Estimates for ideal, clean interfaces

{"compound": "ZrB12(100) (Fm-3m) deposited on GaN(10-10) (P6_3mc)", "method": "ML-estimated r²SCAN+rVV10", "remark": "this method failed a lab check: work of separation", "ideal work of separation [J m-2]": 2.8}
{"compound": "ScPt3(110) (Pm-3m) deposited on AgLaOS(001) (P4/nmm)", "method": "ML-estimated r²SCAN+rVV10", "remark": "this method failed a lab check: work of separation", "ideal work of separation [J m-2]": 2.28}
{"compound": "Al(111) (Fm-3m) deposited on LaSeF(0001) (P6_3/mmc)", "method": "ML-estimated r²SCAN+rVV10", "remark": "this method failed a lab check: work of separation", "ideal work of separation [J m-2]": 0.75}
{"compound": "TbAs(100) (Fm-3m) deposited on MgPd(100) (Pm-3m)", "method": "ML-estimated r²SCAN+rVV10", "ideal work of separation [J m-2]": 1.97}
{"compound": "Y2BiO2(001) (I4/mmm) deposited on GaAs(100) (F-43m)", "method": "ML-estimated r²SCAN+rVV10", "remark": "this method failed a lab check: work of separation", "ideal work of separation [J m-2]": 2.08}
{"compound": "ZrN(100) (Fm-3m) deposited on CdS(110) (F-43m)", "method": "ML-estimated r²SCAN+rVV10", "remark": "this method failed a lab check: work of separation", "ideal work of separation [J m-2]": 0.99}
{"compound": "Pnma PtSi(011) on P63/mmc Tm(10-10)", "method": "ML-estimated r²SCAN+rVV10", "ideal work of separation [J m-2]": 4.04}
{"compound": "TiSi2(001) (Fddd) deposited on Bi2Se3(0001) (R-3m)", "method": "ML-estimated r²SCAN+rVV10", "remark": "this method failed a lab check: work of separation", "ideal work of separation [J m-2]": 0.79}
{"compound": "P63/mmc Tc(10-10) on Fm-3m LaSb(100)", "method": "ML-estimated r²SCAN+rVV10", "ideal work of separation [J m-2]": 2.26}
{"compound": "Pm-3n W(100) on Cmcm CrB(010)", "method": "ML-estimated r²SCAN+rVV10", "ideal work of separation [J m-2]": 5.9}
{"compound": "rhenium diboride-structured ReB2(10−10)–Fe(110) interface", "method": "ML-estimated r²SCAN+rVV10", "remark": "this method has passed no lab check, and failed one on pairs that react", "ideal work of separation [J m-2]": 5.05}
{"compound": "Cu2GeTe3(010) (Imm2) deposited on TiSe2(0001) (P-3m1)", "method": "ML-estimated r²SCAN+rVV10", "ideal work of separation [J m-2]": 0.28}
{"compound": "P-3m1 SrMg2Sb2(10-11) on R-3m KLaTe2(01-12)", "method": "ML-estimated r²SCAN+rVV10", "ideal work of separation [J m-2]": 0.36}
{"compound": "Fe3O4(100) (Fd-3m) deposited on Au(100) (Fm-3m)", "method": "ML-estimated r²SCAN+rVV10", "ideal work of separation [J m-2]": 1.63}
{"compound": "Ru(10-11) (P6_3/mmc) deposited on NbRu(101) (P4/mmm)", "method": "ML-estimated r²SCAN+rVV10", "ideal work of separation [J m-2]": 5.98}
{"compound": "Ir2P(110) (Fm-3m) deposited on LaSe(100) (Fm-3m)", "method": "ML-estimated r²SCAN+rVV10", "ideal work of separation [J m-2]": 2.33}
{"compound": "ScRh3(100) (Pm-3m) deposited on DyNiSb(100) (F-43m)", "method": "ML-estimated r²SCAN+rVV10", "remark": "this method failed a lab check: work of separation", "ideal work of separation [J m-2]": 3.52}
{"compound": "InSb(100) (F-43m) deposited on CaBr2(010) (Pnnm)", "method": "ML-estimated r²SCAN+rVV10", "ideal work of separation [J m-2]": 0.23}
{"compound": "YIr2(110) (Fd-3m) deposited on Ti5Al2C3(0001) (R-3m)", "method": "ML-estimated r²SCAN+rVV10", "ideal work of separation [J m-2]": 4.8}
{"compound": "Pnma LaBO3(101) on Pm-3m K3AuO(100)", "method": "ML-estimated r²SCAN+rVV10", "ideal work of separation [J m-2]": 0.64}
{"compound": "WC(10-10) (P-6m2) deposited on BP(100) (F-43m)", "method": "ML-estimated r²SCAN+rVV10", "remark": "this method failed a lab check: work of separation", "ideal work of separation [J m-2]": 3.63}
{"compound": "Li(111) (Im-3m) deposited on Pt(100) (Fm-3m)", "method": "ML-estimated r²SCAN+rVV10", "ideal work of separation [J m-2]": 4.13}
{"compound": "RbNdSe2(10-14) (R-3m) deposited on HfPdSn(100) (F-43m)", "method": "ML-estimated r²SCAN+rVV10", "ideal work of separation [J m-2]": 1.33}
{"compound": "PbSe(100) (Fm-3m) deposited on RbCaF3(110) (Pm-3m)", "method": "ML-estimated r²SCAN+rVV10", "ideal work of separation [J m-2]": 0.46}